Machine-learning estimates, not calculations

Q: What does surrogate r2SCAN+rVV10 give for a hexagonal NbAu₂(101̄0)/bcc Mo(110) stack?
A: The work of separation (WoS) is 4.88 J/m².

Q: What does surrogate r2SCAN+rVV10 give for a bcc Li(100)/AlB2-type ThNi₂(0001) stack?
A: The work of separation (WoS) is 2.41 J/m².

Q: What does surrogate r2SCAN+rVV10 give for a cubic LaCd(110)/B20 PdGa(110) stack?
A: The work of separation (WoS) is 2.7 J/m².

Q: What does surrogate r2SCAN+rVV10 give for an orthorhombic Cu₂GeTe₃(010)/2H-AgAlO₂(101̄0) stack (remark: this method failed a lab check: work of separation)?
A: The work of separation (WoS) is 0.47 J/m².

Q: What does surrogate r2SCAN+rVV10 give for an orthorhombic GeS(100)/cubic MnS(100) stack?
A: The work of separation (WoS) is 0.49 J/m².

Task: estimate the surrogate r2SCAN+rVV10 result for a trigonal Te(101̄0)/trigonal Hf₂N₂S(0001) stack.
Answer: work of separation (WoS) 0.43 J/m²

Q: What does surrogate r2SCAN+rVV10 give for a cubic V₃Sn(111)/tetragonal Ba₂PbO₄(112) stack (remark: this method failed a lab check: work of separation)?
A: The work of separation (WoS) is 3.38 J/m².

Q: What does surrogate r2SCAN+rVV10 give for an orthorhombic ScGe₂(021)/rhombohedral RbHoSe₂(101̄4) stack (remark: this method failed a lab check: work of separation)?
A: The work of separation (WoS) is 0.6 J/m².

Q: What does surrogate r2SCAN+rVV10 give for a body-centered tetragonal In(101)/tetragonal AlInAs₂(001) [zincblende (100)] stack (remark: this method failed a lab check: work of separation)?
A: The work of separation (WoS) is 1.09 J/m².

Q: What does surrogate r2SCAN+rVV10 give for La(001) in contact with Sr-terminated SrZrO₃(010) (orthorhombic perovskite type) (remark: this method failed a lab check: a work of adhesion's change between two substrates)?
A: The interfacial cleavage energy is 1.18 J/m².

Q: What does surrogate r2SCAN+rVV10 give for Fm-3m PtIn2(111) on Pm-3n Mo3Si(111)?
A: The work of separation (WoS) is 2.63 J/m².

Q: What does surrogate r2SCAN+rVV10 give for a cubic NiAl(110)/cubic La(110) stack?
A: The work of separation (WoS) is 2.29 J/m².

Q: What does surrogate r2SCAN+rVV10 give for a tetragonal Mn₂Au(001)/orthorhombic RuB₂(110) stack?
A: The work of separation (WoS) is 3.73 J/m².

Task: estimate the surrogate r2SCAN+rVV10 result for Pnma IrSi(010) on P-3m1 Ag2F(01-11).
Answer: work of separation (WoS) 2.04 J/m²

Q: What does surrogate r2SCAN+rVV10 give for an orthorhombic Sr₃GeO(010)/triclinic HfZrO₄(001) [baddeleyite (001)] stack?
A: The work of separation (WoS) is 1.64 J/m².

Q: What does surrogate r2SCAN+rVV10 give for a trigonal ZrSe₂(0001)/cubic BP(111)B stack?
A: The work of separation (WoS) is 0.45 J/m².

Q: What does surrogate r2SCAN+rVV10 give for Cd(0001) on Mo2C(101) (ζ-Fe2N structure) (remark: this method has passed no lab check, and failed one on pairs that react)?
A: The interfacial cleavage energy is 2.2 J/m².

Task: estimate the surrogate r2SCAN+rVV10 result for an orthorhombic YCuS₂(100)/cubic PbTe(111) stack.
Answer: work of separation (WoS) 0.37 J/m²

Q: What does surrogate r2SCAN+rVV10 give for I4/mcm Nb5Ge3(110) on Pm-3m Sr3BiN(110) (remark: this method failed a lab check: work of separation)?
A: The work of separation (WoS) is 1.71 J/m².

Task: estimate the surrogate r2SCAN+rVV10 result for R-3m Bi2Te2Se(0001) on P-3m1 La2O3(0001).
Answer: work of separation (WoS) 0.32 J/m²

Task: estimate the surrogate r2SCAN+rVV10 result for a hexagonal Hf(101̄1)/tetragonal TaO₂(100) stack.
Answer: work of separation (WoS) 2.83 J/m²

Task: estimate the surrogate r2SCAN+rVV10 result for a fluorite CaF₂(111)/trigonal Pd₃P₂S₈(0001) stack.
Answer: work of separation (WoS) 0.14 J/m²

Q: What does surrogate r2SCAN+rVV10 give for a rock-salt HgPo(110)/hexagonal AuSn(0001) stack?
A: The work of separation (WoS) is 1.57 J/m².

Q: What does surrogate r2SCAN+rVV10 give for Pm-3m RuAl(100) on Fm-3m Al(100)?
A: The work of separation (WoS) is 5.66 J/m².

Task: estimate the surrogate r2SCAN+rVV10 result for a hexagonal Ti₂InN(0001)/hexagonal C(0001) stack.
Answer: work of separation (WoS) 1.85 J/m²

Q: What does surrogate r2SCAN+rVV10 give for a tetragonal BaMoO₄(001)/rhombohedral LaCuO₂(011̄2) stack?
A: The work of separation (WoS) is 0.67 J/m².

Task: estimate the surrogate r2SCAN+rVV10 result for a fcc Pt(100)/double perovskite Ca₃WO₆(010) stack (remark: this method failed a lab check: work of separation).
Answer: work of separation (WoS) 1.64 J/m²

Q: What does surrogate r2SCAN+rVV10 give for P4/mmm TiAl(001) on I4/mcm TiSb2(112)?
A: The work of separation (WoS) is 3.28 J/m².

Task: estimate the surrogate r2SCAN+rVV10 result for Li(110) in contact with Y₂Si₂O₇(110) (thortveitite type) (remark: this method failed a lab check: a work of adhesion's change between two substrates).
Answer: interfacial cleavage energy 1.21 J/m²

Task: estimate the surrogate r2SCAN+rVV10 result for a cubic CeO₂(110)/orthorhombic CaTiO₃(100) stack.
Answer: work of separation (WoS) 1.21 J/m²

Q: What does surrogate r2SCAN+rVV10 give for a tetragonal V₃B₂(100)/cubic Co₂MnGa(110) stack?
A: The work of separation (WoS) is 4.94 J/m².

Task: estimate the surrogate r2SCAN+rVV10 result for a hexagonal Nb₃Se₄(101̄0)/cubic CuBr(110) stack (remark: this method failed a lab check: work of separation).
Answer: work of separation (WoS) 0.78 J/m²